Please note that all values here are machine-learned estimates of the indicated method's results, not actual calculations or measurements. Some random noise has been added.

As for an overlayer of Cr(110) on α-MoB-type WB(112) with B at an areal density of 13.0 nm^-2 at the buried interface (remark: this method has passed no lab check, and failed one on pairs that react), the relaxed film-substrate work of separation with ML-r2SCAN+rVV10 comes out at about 3.4 J/m2.
Method: ML-HSE06; property: binding energy of the added interstitial; structure: interstitial Mn trapped by a vacancy whose nearest neighbours include two Sb in silicon (remark: all defects neutral); value: about 2.7 eV.
For reference, the ML-HSE06 pair binding energy for the nearest-neighbour configuration of a single Be atom replacing Zr and a single N atom replacing O in ZrO2 (remark: all defects neutral) is 0.3 eV.
The ML-HSE06 number for the binding energy (drop in energy from two distant neutral defects to one neutral pair) of the Al monovacancy in zinc-blende AlAs after capturing a single Ag interstitial is 4.1 eV.
Question: For Zr at an interstitial site added to a vacant site bordered by three Te in substitutional positions in silicon (remark: all defects neutral), what is the interstitial trapping energy in ML-HSE06? Answer: about 1.2 eV.
Here the total binding energy (neutral cluster relative to all its separate neutral parts, positive if bound) for a vacant site bordered by one P and two B in substitutional positions in germanium is given by ML-HSE06 as about 1.8 eV.
Going by ML-HSE06, the defect-pair binding energy (all species neutral, positive for attraction) for Fe substituting for Cd as a nearest neighbour of an interstitial Cr atom in zinc-blende CdTe should be 2.8 eV.
In the ML-HSE06 description of Mo at an interstitial site attached to the vacancy-centred Mg4V cluster in Si (Fd-3m) (remark: all defects neutral), the interstitial-to-cluster binding energy is 2.4 eV.
Going by ML-r2SCAN, the interfacial segregation energy for the HfN/Si(110) heterointerface hosting the Zr_i defect (remark: an idealized interface) should be -1.2 eV.
